ML-r2SCAN shifted to the HSE06 gap predicts that Lu(OH)S (P21/m) has a direct absorption at 589 nm of 0.0 per μm.
ML-r2SCAN gives TaCoNiPd (Pmmm) an interband ε2 (5 eV) of 8.6.
ML-r2SCAN gives YZrZnIr4W6 (P3) a resistivity times mean free path along best axis of 18.5 ×10⁻¹⁶ Ω m².
ML-r2SCAN predicts that Mn2GeBi (Pnma) has a cohesive energy of 3.14 eV/atom.